Machine-learning estimates, not calculations

According to surrogate HSE06, the 1NN complex of the Sr_Ga substitutional defect with substitutional Mg on the Ga site in wurtzite GaN in P63mc has a binding energy (positive if they attract) (Mg_Ga(-1) + Sr_Ga(-1) → Mg_Ga–Sr_Ga(-2)) of -0.45 eV.
According to ML-HSE06, the Ga_Al-N_O complex in α-Al2O3 in R-3c has an energy gain upon Ga_Al(0) + N_O(+1) → Ga_Al–N_O(+1) of 0.21 eV.
At the surrogate HSE06 level, interstitial Fe beside the O vacancy in wurtzite ZnO shows a binding energy when E_F lies at mid-gap of 0.08 eV.
According to ML-predicted HSE06, the 1NN complex of Cd substituting for Al with S substituting for N in wurtzite AlN has a binding energy of the neutral pair of 5.15 eV.